Within ML-r2SCAN+rVV10 with HSE06 band edges, monolayer ZrSe₂ supported on Ag(100) (remark: this method failed a lab check) is found to have a Schottky barrier Φn of 0.23 eV. monolayer BiOCl supported on CuZn(110) was studied in ML-r2SCAN+rVV10 with HSE06 band edges (remark: this method failed a lab check), where its Schottky barrier Φn equals -0.12 eV. Within ML-r2SCAN+rVV10 with HSE06 band edges, the 3C-Ag(111)/orthorhombic Ta₃I₇(110) interface (remark: this method failed a lab check) is found to have a Schottky barrier Φn of 0.39 eV. tetragonal CoGa₃(001) on top of cubic PbS(100), fit 2 was studied in ML-r2SCAN+rVV10 (remark: this method failed a lab check), where its interfacial work of separation equals 1.22 J/m2. F substituting for S in beta-LaS₂ was studied in ML-r2SCAN with HSE06 band edges (remark: further charges may be stable), where its ε(0/−) − Ev equals 0.94 eV. Within ML-r2SCAN+rVV10, amorphous 27.7Al₂O₃–26.2B₂O₃–46.2SiO₂ (mol%) (remark: a learned potential made the glass) is found to have a formation energy per atom (E_form) of -2.87 eV atom⁻¹. hexagonal Ga₂CoSc₆ [P6̄2m] was studied in ML-r2SCAN meta-GGA, where its ΔHf equals -0.41 eV atom⁻¹. monoclinic Na₂Th₄Si₂Au₅Cl₁₆ [C2/m] was studied in ML-HSEsol, where its ΔHf equals -1.73 eV atom⁻¹. orthorhombic PtAgZr₂Ca₂ [Pnma] was studied in ML-r2SCAN meta-GGA, where its shear modulus G equals 25.7 GPa. orthorhombic MnW₅V₆ [Immm] was studied in ML-r2SCAN meta-GGA, where its predicted band gap equals 0.00 eV. Se on Cd's site in CdHgSe2 [I-42d] was studied in ML-r2SCAN+rVV10 with HSE06 band edges (remark: further charges may be stable), where its ε(0/−) − Ev equals 0.90 eV. The (011̄1) facet of trigonal ZnCu₂O₄ [P3m1] was studied in ML-RPBE, where its H adsorption energy (RPBE) equals -1.95 eV. Within ML-r2SCAN meta-GGA, a neutral O vacancy in NaMn(CO3)2 [Pna21] (O-rich) is found to have an energy of formation of 2.78 eV. tetragonal Tl₄Mn₃BrCl₉ [P4/mnc] was studied in ML-r2SCAN+U+rVV10, where its electron band mass equals 0.69 m_0. Within ML-r2SCAN+U, monoclinic MoZrF₆ [C2/m] is found to have a ΔHf of -3.34 eV atom⁻¹. Within ML-r2SCAN meta-GGA, the (101̄7) facet of rhombohedral Nb₄Na₂O₁₁ [R3̄c] is found to have an ionization potential of 7.14 eV. Within ML-r2SCAN+rVV10, the (110) surface of FeScSe3 [Ibam] is found to have an ionization potential of 5.93 eV. The (101̄2) facet of hexagonal ScKTe₂ [P6₃/mmc] was studied in ML-r2SCAN meta-GGA, where its ionization potential equals 4.37 eV. Within ML-r2SCAN meta-GGA, tetragonal Ga₃OsSr₂ [I4/mcm] is found to have a predicted band gap of 0.00 eV. Within ML-DFT (PBEsol), orthorhombic Ti₉Te₂ [Pbam] is found to have an incompressibility of 121 GPa. Within ML-r2SCAN meta-GGA, PtY on amorphous ZrO2 (remark: a learned potential made the glass; this method failed a lab check) is found to have an effective work function of 3.61 eV. Within ML-r2SCAN+D3, a-Si₂₃As₂₀Se₃₄S₂₃ (remark: a learned potential made the glass) is found to have a predicted Eg (without band tails) of 2.21 eV. Within ML-RPBE, the (011̄2) facet of rhombohedral GaRhGe [R3̄m] is found to have a CO adsorption energy (RPBE) of -0.68 eV. Within ML-r2SCAN meta-GGA, triclinic Ca₆Cd₆Ge₁₂BiP₂₃ [P1] is found to have a clamped-ion permittivity ε∞ computed with the r2SCAN functional of 10.9.